Surrogate-model predictions

| Formula | Symmetry | Case | Theory | Result |
|---|---|---|---|---|
| ZnTe | F-43m | vacancy-mediated Zr diffusion, zinc-blende, on Zn's site, paired with a vacancy of Zn, charge 0 | ML-HSE06 | long-range migration barrier 1.52 eV |
| monoclinic HfO2 | - | nearest-neighbour pair of the F interstitial and Na occupying one Hf site | ML-estimated HSE06 | binding energy evaluated at the host's own trapped hole's level -0.2 eV |
| β-Ga2O3 | - | Sr_Ga-Ti_Ga pair | ML-predicted HSE06 | binding energy of the +1 complex 0.39 eV |
| SiGe, ordered as zinc blende (the real alloy is random) | - | P in place of one Ge atom paired with substitutional S on the Si sublattice | surrogate HSE06 | binding energy (positive if they attract) (between neutral defects) 0.99 eV |